Machine-learning estimates, not calculations

Within surrogate r2SCAN, Ti on interstitial sites [+4] in zinc-blende ZnSe is found to have a migration barrier of 1.77 eV. Sn_i, q = +1 in SiC (3C) was studied in ML-r2SCAN, where its migration barrier equals 3.19 eV. Within ML-predicted HSE06, interstitially diffusing Br with charge +3 in BeO (P63mc) (wurtzite) is found to have a kinetic barrier to long-range diffusion of 2.36 eV. F_Te–V_Te pair in the +3 charge state in ZnTe (zinc-blende) was studied in surrogate r2SCAN, where its migration enthalpy equals 1.42 eV. W-site S with an adjacent W vacancy in W (bcc) was studied in ML-estimated r2SCAN, where its kinetic barrier to long-range diffusion equals 1.9 eV. Diffusing Pt interstitials [0] in InP (F-43m) (zinc-blende) was studied in ML-estimated HSE06, where its migration barrier equals 0.75 eV. Diffusing B interstitials with charge 0 in Si2N2O (orthorhombic) was studied in ML-r2SCAN, where its activation energy for migration equals 1.92 eV. Gold migration by the interstitial mechanism in ZnO (P63mc) (wurtzite, charge +3) was studied in ML-predicted r2SCAN, where its migration enthalpy equals 1.27 eV. Interstitially diffusing Ge, q = +4 in Y3Al5O12 (garnet) was studied in ML-estimated r2SCAN, where its migration barrier equals 1.4 eV. Ta on Si moving with a neighbouring V_Si, q = -1 in silicon was studied in estimated HSE06, where its migration energy equals 2.22 eV. As interstitial in the +1 charge state in ZnS (zinc-blende) was studied in ML-r2SCAN, where its migration enthalpy equals 0.8 eV. The Te_Mo–V_Mo complex in Mo (Im-3m) (bcc) was studied in estimated r2SCAN, where its energy barrier for diffusion (excluding formation) equals 1.7 eV. The -4 state of Be(Ga) diffusing via V(Ga) in GaP (F-43m) (zinc-blende) was studied in ML-predicted r2SCAN, where its rate-limiting migration barrier equals 2.08 eV. Diffusing I interstitials in the -1 charge state in TiO2 (anatase) was studied in ML-HSE06, where its migration enthalpy equals 0.97 eV. Within ML-r2SCAN, Mg in interstitial configuration, q = +2 in ZrO2 (P42/nmc) (tetragonal) is found to have an energy barrier for diffusion (excluding formation) of 2.03 eV. Migration of interstitial Ba in Al2O3 (R-3c) (corundum, charge +2) was studied in ML-estimated r2SCAN, where its activation energy for migration equals 3.37 eV.